Machine-learning estimates, not calculations

At the ML-predicted r2SCAN+rVV10 level, P63/mmc VP(10-10) on P-6m2 NbN(10-10) shows a work of separation of 1.46 J/m².
According to ML-predicted r2SCAN+rVV10, MoP(0001) [P-6m2] on KErTe2(0001) [R-3m] (remark: this method failed a lab check: work of separation) has a work of separation of 0.54 J/m².
At the ML-predicted r2SCAN+rVV10 level, Im-3m Cs(110) on Pnnm OsP2(010) (remark: this method failed a lab check: work of separation) shows a work of separation of 1.17 J/m².
At the ML-predicted r2SCAN+rVV10 level, Au(111) [Fm-3m] on BaZnF4(110) [Cmc21] (remark: this method failed a lab check: work of separation) shows a work of separation of 0.44 J/m².
At the ML-predicted r2SCAN+rVV10 level, Fddd TiGe2(111) on I4/mcm Co2B(101) shows a work of separation of 3.51 J/m².
At the ML-predicted r2SCAN+rVV10 level, Cu(110) [Fm-3m] on ScB2(10-11) [P6/mmm] shows a work of separation of 3.13 J/m².
At the ML-predicted r2SCAN+rVV10 level, MoP(10-11) [P-6m2] on Pt2Ge3(100) [Pnma] shows a work of separation of 2.94 J/m².
According to ML-predicted r2SCAN+rVV10, Ru(10-10) [P63/mmc] on LiPb(01-12) [R-3m] has a work of separation of 2.63 J/m².
At the ML-predicted r2SCAN+rVV10 level, V3B2(100) [P4/mbm] on Ti3InN(100) [Pm-3m] shows a work of separation of 4.89 J/m².
According to ML-predicted r2SCAN+rVV10, I4/m Zr5Te4(110) on P4/mmm K2PdCl4(111) (remark: this method failed a lab check: work of separation) has a work of separation of 0.99 J/m².
At the ML-predicted r2SCAN+rVV10 level, SrGa4(112) [I4/mmm] on TlBr(100) [Pm-3m] (remark: this method failed a lab check: work of separation) shows a work of separation of 0.36 J/m².
At the ML-predicted r2SCAN+rVV10 level, SrBi2Ta2O9(100) [Cmc21] on MgIn2S4(100) [Fd-3m] shows a work of separation of 1.2 J/m².
According to ML-predicted r2SCAN+rVV10, Ti3AlC(100) [Pm-3m] on V(100) [Im-3m] has a work of separation of 4.97 J/m².
At the ML-predicted r2SCAN+rVV10 level, HfTe2(0001) [P-3m1] on NiSi2(111) [Fm-3m] shows a work of separation of 0.54 J/m².
At the ML-predicted r2SCAN+rVV10 level, Ca3AsN(100) [Pnma] on BaHBr(001) [P4/nmm] shows a work of separation of 0.27 J/m².
According to ML-predicted r2SCAN+rVV10, R32 Ni3Se2(10-11) on F-43m NiMnSb(100) has a work of separation of 2.29 J/m².